Estimates for ideal, clean interfaces

When Al(111) on top of PtSi(210) (MnP structure) is calculated with ML-r2SCAN+rVV10 (remark: this method has passed no lab check, and failed one on pairs that react), the work of separation is 2.3 J m-2. We ran ML-r2SCAN+rVV10 on the bct In(001)/cubic Pd3Sn(111) interface and found that its work of separation is 2.3 J m-2. We ran ML-r2SCAN+rVV10 on the CrB-type TaB(010)/hexagonal Nb3Te4(10-10) interface and found that its work of separation is 2.6 J m-2. When the cubic InSb(110)/orthorhombic GdScO3(100) interface is calculated with ML-r2SCAN+rVV10, the work of separation is 0.6 J m-2.